Formula	Theory	Remark	Valence band discontinuity ΔEv (positive if higher in the film) [eV]
F-43m InP(111)B on I-42d AgAlSe2(101)	ML-r²SCAN+rVV10 with HSE06 band edges	-	0.61
R-3m TlBiS2(10-14) on R-3m KNdS2(10-14)	ML-r²SCAN+rVV10 with HSE06 band edges	4f levels left out	1.35
MgO (100)/KErS2 (0001) interface	ML-r²SCAN+rVV10 with HSE06 band edges	4f levels left out	-3.84
Sr2ZnN2 (001)/InS (100) interface	ML-r²SCAN+rVV10 with HSE06 band edges	-	1.60
Mg2V2O7 (001)/HgCdTe2 (100) [zincblende (110)] interface	ML-r²SCAN+rVV10 with HSE06 band edges	-	-3.33
P-4m2 InGaP2(100) [zincblende (110)] on F-43m NbFeSb(110)	ML-r²SCAN+rVV10 with HSE06 band edges	-	-0.39
trigonal La2O3 (0001)/BaMg2Bi2 (0001) interface, coincidence cell 2	ML-r²SCAN+rVV10 with HSE06 band edges	-	-3.65
Ibam Ba2ZnBi2(010) on Pnma SrZnO2(101)	ML-r²SCAN+rVV10 with HSE06 band edges	-	3.36
AlN (10-10)/In4Sn3O12 (001) interface	ML-r²SCAN+rVV10 with HSE06 band edges	-	1.24
Ag3PS4 (010)/CaIn2P2 (0001) interface	ML-r²SCAN+rVV10 with HSE06 band edges	-	-1.06
Si2N2O (010)/Ca2Ge (100) interface	ML-r²SCAN+rVV10 with HSE06 band edges	-	-3.59
Al5C3N (0001)/BiGaO3 (001) interface	ML-r²SCAN+rVV10 with HSE06 band edges	-	1.72